Estimated by a model fitted to DFT

formula; space group; case; theory; remark; result
C; Fd-3m; Be on C's site next to Ti on C's site; estimated HSE06; -; charge-neutral pair binding energy 4.03 eV
cubic BN; -; nearest-neighbor pair of Sc on the B site and Nb on the B site; ML-HSE06; -; binding energy (positive if they attract) (Nb_B(-1) + Sc_B(0) → Nb_B–Sc_B(-1)) 0.87 eV
α-Al2O3; R-3c; As_O-Cu_i complex; ML-HSE06; -; binding energy (attraction positive) for As_O(-1) + Cu_i(+1) → As_O–Cu_i(0) 1.26 eV
anatase TiO2; -; 1NN complex of Mg at a site normally held by Ti with As occupying one O site; ML-HSE06; shallow levels aren't counted; +3/+1 level relative to the VBM 2.61 eV
4H-SiC; P63mc; Pt substituting for Si paired with an extra, interstitial F atom; ML-HSE06; -; fixed-charge binding energy for Pt_Si(-1) + F_i(-1) → Pt_Si–F_i(-2) 0.19 eV
HfO2; -; interstitially diffusing Br with charge +3, monoclinic; ML-predicted HSE06; -; kinetic barrier to long-range diffusion 2.47 eV
wurtzite BeO; -; Li on Be's site next to Sr on Be's site; ML-HSE06; shallow levels aren't counted; ε(0/-1) measured down from the conduction band edge 7.79 eV
Ga2O3; C2/m; Lu migration by the vacancy mechanism, β-phase, on Ga's site, paired with a vacancy of Ga, charge -3; ML-estimated HSE06; -; migration barrier 2.13 eV